{"compound": "melt-quenched amorphous Al2O3-Li2O-P2O5-B2O3 (17 mol% Li2O, 11 mol% P2O5 and 9 mol% B2O3, balance Al2O3)", "method": "ML-r²SCAN+rVV10", "remark": "a learned potential made the glass", "formation energy per atom (E_form) [eV/atom]": -2.98}
{"compound": "melt-quenched amorphous Al2O3-doped HfO2 (15.6 mol% Al2O3)", "method": "ML-r²SCAN+rVV10", "remark": "a learned potential made the glass", "formation energy per atom (E_form) [eV/atom]": -3.61}
{"compound": "melt-quenched amorphous Ta0.58Bi0.28Zr0.14OxNy (N/(N+O) = 0.55)", "method": "ML-r²SCAN+rVV10", "remark": "a learned potential made the glass", "formation energy per atom (E_form) [eV/atom]": -1.85}
{"compound": "amorphous Hf41Si25Al23La11 oxide", "method": "ML-r²SCAN+rVV10", "remark": "a learned potential made the glass", "formation energy per atom (E_form) [eV/atom]": -3.44}
{"compound": "melt-quenched amorphous Te63S18As14Sb5", "method": "ML-r²SCAN+rVV10", "remark": "a learned potential made the glass", "formation energy per atom (E_form) [eV/atom]": 0.07}
{"compound": "melt-quenched amorphous Hf0.49Al0.27Si0.24OxNy (N/(N+O) = 0.18)", "method": "ML-r²SCAN+rVV10", "remark": "a learned potential made the glass", "formation energy per atom (E_form) [eV/atom]": -3.01}
{"compound": "a-Sc84Ta10B6", "method": "ML-DFT-r2SCAN", "remark": "a learned potential made the glass", "formation energy per atom (E_form) [eV/atom]": 0.10}
{"compound": "melt-quenched amorphous Se78Te9In7Sb6", "method": "ML-r²SCAN+rVV10", "remark": "a learned potential made the glass", "formation energy per atom (E_form) [eV/atom]": -0.04}